Mn1 O5 Zn3 (C2/m, monoclinic) by ML-DFT-HSE06 -> maximum local magnetic moment 2.63 Bohr magnetons
Mg7 S7 Se10 Si2 (Pmm2, orthorhombic), evaluated at temperature T = 300 K by ML-r2SCAN+rVV10 -> mode-heat-capacity-weighted average anharmonic linewidth as a percentage of frequency 2.53
Li1 Mo1 O6 Sb1 (P4$_{2}$nm, tetragonal) by ML-r2SCAN and HSE06 -> highest transverse thin-film piezoelectric coefficient e$_{31}$,f 0.86 C m⁻²
Al1 O5 Sr1 Ta1 (C2/c, monoclinic) by ML-DFT-r2SCAN -> birefringence Δn 0.056
cubic SrSe(100) covered by hexagonal Dy(10$\bar{1}$0) by ML-r2SCAN+rVV10 -> minimum atom–atom distance between film and substrate 2.92 angstrom
Ge1 Ni1 O6 Te1 (P4$_{2}$nm, tetragonal) by ML-r2SCAN+U -> vibrational zero-point energy 78 meV atom⁻¹
amorphous Al37La32Zr31 oxynitride with 13% N by ML-r2SCAN+rVV10 (remark: a learned potential made the glass) -> bond length averaged over all bonds 2.190 angstrom
Ag1 Cl2 (C2/m, monoclinic) by ML-r2SCAN + SOC -> conduction band spin-splitting energy 0.0 meV